None of the values below was calculated or measured; each is a machine-learned estimate of what the named method would yield. Some random noise has been added.

Property: association energy (energy released on pairing, with all species neutral); system: Al on the Ge sublattice and interstitial Mn side by side in SiGe, ordered as zinc blende (the real alloy is random); ML-estimated HSE06 value: about 1.3 eV.
The pair binding energy (energy of the isolated neutral defects minus that of the neutral pair) obtained with ML-estimated HSE06 for a complex of substitutional Ba on the Si site and one Ni atom in an interstitial position at nearest-neighbour separation in Si (Fd-3m) is about 2.1 eV.
The short answer is that the ML-estimated HSE06 neutral-interstitial binding energy for a dopant-vacancy complex of composition Te2V in germanium after capturing the Co interstitial is 2.24 eV.
For a vacant site bordered by two S and one Si in substitutional positions in germanium, the total complex binding energy (summed formation energies of the neutral constituents minus that of the neutral cluster) at the ML-estimated HSE06 level of theory is about 4.3 eV.
Next is one Sb atom in place of a host Si atom and Te at a site normally held by Si on neighbouring sites in silicon, where ML-estimated HSE06 puts the binding energy (neutral pair relative to its separate neutral parts, positive if bound) at about 0.34 eV.
Question: For the Pt_Ge substitutional defect and a single W interstitial on neighbouring sites in SiGe, what is the pair binding strength (energy by which the neutral pair lies below its separate neutral constituents) in ML-estimated HSE06? Answer: 1.82 eV.
For reference, the ML-estimated HSE06 interstitial detachment energy (cost of moving the added interstitial far from the cluster, all species neutral) for Ge (Fd-3m) containing the Nb interstitial attached to a dopant-vacancy complex of composition Sb2V is about 2.19 eV.
The pairing energy (isolated neutral defects minus neutral pair, positive if bound) obtained with ML-estimated HSE06 for the first-neighbour pair formed by La at a site normally held by Ge and the Pd-on-Ge substitution in Ge is 2.0 eV.
As for one F atom in an interstitial position directly beside one Mg atom in place of a host Si atom in SiGe (F-43m), the defect-pair binding energy (all species neutral, positive for attraction) with ML-estimated HSE06 comes out at 1.6 eV.
